Surrogate-model predictions

surrogate r²SCAN+rVV10 run on ZnSe (110) on NiO (100) finished: work of separation per unit area = 0.6 J m⁻²
surrogate r²SCAN+rVV10 run on P-3m1 SnSe2(0001) on R-3c GaBO3(10-11) finished: work of separation per unit area = 0.3 J m⁻²
surrogate r²SCAN+rVV10 run on Nb₂GaC (101̄0) on NiB (010) finished: work of separation per unit area = 2.2 J m⁻²
surrogate r²SCAN+rVV10 run on Nb₂Se₃ (101̄) on Li (100) finished: work of separation per unit area = 1.6 J m⁻²
surrogate r²SCAN+rVV10 run on GdSb (100) on TiSe₂ (0001) finished: work of separation per unit area = 1.2 J m⁻²
surrogate r²SCAN+rVV10 run on V₂O₅ (001) (shcherbinaite type) covered by Hf (0001) (remark: this method failed a lab check: a work of adhesion's change between two substrates) finished: interface separation energy = 4.6 J m⁻²
surrogate r²SCAN+rVV10 run on Co₂Si (001) on LaCd (111) finished: work of separation per unit area = 2.9 J m⁻²
surrogate r²SCAN+rVV10 run on W₅Si₃ (101) (W5Si3 type) covered by Re (0001) (remark: this method has passed no lab check, and failed one on pairs that react) finished: interface separation energy = 5 J m⁻²